Surrogate-model predictions

At the ML-estimated r²SCAN+rVV10 level, the Ti₄O₅(100)/BPO₄(100) interface (remark: this method failed a lab check: work of separation) shows a work of separation of 1.76 J/m². At the ML-estimated r²SCAN+rVV10 level, the Ni₂Si(001)/Ba₂HfS₄(001) interface (remark: this method failed a lab check: work of separation) shows a work of separation of 1.37 J/m². According to ML-estimated r²SCAN+rVV10, Pnnm Pd2B(010) on Pnma CaZrO3(100) (remark: this method failed a lab check: work of separation) has a work of separation of 1.26 J/m². At the ML-estimated r²SCAN+rVV10 level, the HoS(100)/KBiS₂(101̄4) interface (remark: this method failed a lab check: work of separation) shows a work of separation of 0.84 J/m². At the ML-estimated r²SCAN+rVV10 level, the Pd₃B(010)/Si(110) interface (remark: this method failed a lab check: work of separation) shows a work of separation of 3.2 J/m². At the ML-estimated r²SCAN+rVV10 level, R-3 ScCl3(0001) on P-3m1 HfS2(0001) shows a work of separation of 0.23 J/m². According to ML-estimated r²SCAN+rVV10, the Li(110)/Sr₂TiO₄(110) interface (remark: this method failed a lab check: work of separation) has a work of separation of 1.09 J/m². According to ML-estimated r²SCAN+rVV10, the Mo₃B₂(201)/Fe₃O₄(110) interface has a work of separation of 3.36 J/m². According to ML-estimated r²SCAN+rVV10, the BaO₂(001)/KN₃(001) interface has a work of separation of 0.37 J/m². At the ML-estimated r²SCAN+rVV10 level, the PaAs₂(001)/TiC(100) interface shows a work of separation of 1.45 J/m². According to ML-estimated r²SCAN+rVV10, the PdCoO₂(0001)/Pt₂B(0001) interface has a work of separation of 4.35 J/m². According to ML-estimated r²SCAN+rVV10, the Ni₃Sn₄(201̄)/Ta₃B₂(110) interface has a work of separation of 3.56 J/m².